Predictions of a model fitted to DFT for possibly hypothetical materials

* SiH32C24S2O5 (P-3): ML-r2SCAN+rVV10 formation energy -0.24 eV/atom
* La8TiRh2 (C2/m): ML-r2SCAN formation energy -0.24 eV/atom